Estimates, from a fitted model

Columns: ML-estimated bandgap [eV]; ML-estimated heat conductivity [W/(m K)]
Al$_2$BaGeS$_6$, 3.53, 1.0
Ba3Ge0.46Si0.54O, 0.53, 0.53
BiNaCs$_2$Br$_6$, 2.63, 0.31
Mg$_3$SbAs, 0.82, 2.0
Cu$_3$Cs$_2$Si$_5$O$_{14}$, 3.21, 3.3
Al0.22Ga0.78Sb, 0.95, 14
CuInBr$_4$, 2.83, 0.9
Tl$_3$Ce$_2$KTe$_5$, 1.09, 0.60